This document contains no calculations or measurements, only machine-learned estimates of what each named method would give. Some random noise has been added.

The relaxed separation energy per unit area for the Ni(111)/lithium niobate-type LiTaO3(11-20) stack with Ti at an areal density of 4.9 nm^-2 between the layers (remark: not checked against measurements), according to ML-r2SCAN meta-GGA, is 1.6 J m-2.
If ML-r2SCAN meta-GGA is used for Sr(111) on W-terminated tungsten carbide-type WC(0001) with 10.3 N atoms per square nanometre where the two meet (remark: not checked against measurements), the resulting relaxed work of separation (impurity left on the energetically preferred surface) is about 2.74 J m-2.
The ML-r2SCAN meta-GGA value of the film-substrate work of separation (including relaxation, with the impurity remaining on the surface where it is more stable) for Al(001) on TiSi2(111) (C54 type) with an amount of S equivalent to 0.19 ML where the two meet (remark: not checked against measurements) is 1.2 J m-2.
Going by ML-r2SCAN meta-GGA, the relaxed work of separation for the Ba(110)/bixbyite-type Sc2O3(110) boundary decorated with Mn at a coverage of 3/4 ML (remark: not checked against measurements) should be 0.5 J m-2.
For the Cu(001)/ζ-Fe2N-type Mo2C(111) stack with B at a coverage of 1/2 ML between the layers (remark: not checked against measurements), the ML-r2SCAN meta-GGA work of separation (relaxed, with the impurity staying on whichever surface gives the lower energy) is 3.0 J m-2.
Evaluating the relaxed adhesion energy (work per area to split the interface, minimized over which surface keeps the impurity) for CuAl2-type Mo2B(101) covered first with O impurities at 2.5e14 cm⁻² and then with Sn(100) (remark: this method has passed no lab check, and failed one on pairs that react) with ML-r2SCAN+rVV10 gives about 2.3 J m-2.
In the ML-r2SCAN meta-GGA description of Sb(0001) on ZrO2-terminated cubic perovskite-type BaZrO3(001) with Cr at an areal density of 4.9 nm^-2 where the two meet (remark: not checked against measurements), the relaxed adhesion energy (work per area to split the interface, minimized over which surface keeps the impurity) is about 0.7 J m-2.
For a system consisting of Nb(110) in contact with Ti-terminated 211 MAX-type Ti2AlN(0001) across an interface containing B at a coverage of 0.20 ML (remark: not checked against measurements), the ML-r2SCAN meta-GGA interfacial work of separation is 5.0 J m-2.
